Provenance: each value below was estimated by a machine-learned model emulating the named method, and none was calculated or measured. Some random noise has been added.

Method: estimated r2SCAN+rVV10; property: work of separation; structure: a layer of Au(111) on a substrate of VC(001) with 8.2 atoms/nm² of O sandwiched between them (remark: this method has passed no lab check, and failed one on pairs that react); value: about 0.52 J m⁻².
System: the NiAl(110)/YF3(010) boundary decorated with a sheet density of 8.4e14 F atoms per cm² (remark: not checked against measurements); functional: estimated r²SCAN; relaxed work of adhesion: about 0.4 J m⁻².
For reference, the estimated r2SCAN+rVV10 work of separation (relaxed, with the impurity staying on whichever surface gives the lower energy) for a film of Ir(111) on ZnO(10-10) with 9.9 Cr atoms per square nanometre at the interface (remark: this method failed a lab check: a work of adhesion's change between two substrates) is 2.5 J m⁻².
The short answer is that the estimated r2SCAN+rVV10 work of adhesion (energy per area to part the interface into relaxed surfaces, leaving the impurity where the energy is lower) for the interface between Ta(110) and baddeleyite-type HfO2(001) containing N at a dose of 1.3e15 cm^-2 (remark: this method failed a lab check: a work of adhesion's change between two substrates) is 1.2 J m⁻².
Checked the estimated r²SCAN relaxed separation energy per unit area for the interface between Nb(110) and Zr-ended CaZrO3(010) containing 0.81 ML of P (remark: not checked against measurements) and got 0.2 J m⁻².
Evaluating the relaxed separation work (lower of the values for leaving the impurity on the film or on the substrate) for the Sn(100)-on-YF3(010) interface carrying an amount of Mn equivalent to 1.25 ML (remark: not checked against measurements) with estimated r²SCAN gives about 0.4 J m⁻².
The estimated r2SCAN+rVV10 number for the work of adhesion (energy per area to part the interface into relaxed surfaces, leaving the impurity where the energy is lower) of the Re(0001)/TaN-ended ε-TaN-type TaN(11-21) junction incorporating 3.8e14 N atoms per square centimetre (remark: this method has passed no lab check, and failed one on pairs that react) is about 3.7 J m⁻².
Result for Sr(111) in contact with N-ended Ta2N(-12-11) across an interface containing 4.9e14 P atoms per square centimetre (remark: not checked against measurements), estimated r²SCAN level, work of separation (relaxed, with the impurity staying on whichever surface gives the lower energy): about 1.8 J m⁻².
The predicted impurity-modified work of separation for the Pb(111)-on-MoSi2(001) interface carrying N at an areal density of 2.9 nm^-2 (remark: not checked against measurements), using estimated r²SCAN, is 0.90 J m⁻².
When Au(111) on MgWO4(010) with 2/3 ML of O where the two meet (remark: this method failed a lab check: a work of adhesion's change between two substrates) is treated with estimated r2SCAN+rVV10, the relaxed work of adhesion is about 0.5 J m⁻².
Checked the estimated r²SCAN work of separation (relaxed separated slabs minus the joined interface, per unit area, with the impurity on its preferred side) for the Ru(0001)/Ta2O5(100) interface after the addition of F at a dose of 6.2e14 cm^-2 (remark: not checked against measurements) and got 1.0 J m⁻².
According to estimated r²SCAN, the impurity-modified work of separation for Pd(001) on SrMoO3(110) with Mn impurities at 4.5e14 cm⁻² between them (remark: not checked against measurements) equals 1.7 J m⁻².
We report the estimated r²SCAN relaxed separation work (lower of the values for leaving the impurity on the film or on the substrate) for Cu(111) in contact with ZrO2-ended BaZrO3(001) across an interface containing P at 9.5 atoms per nm² (remark: not checked against measurements) as 0.18 J m⁻².
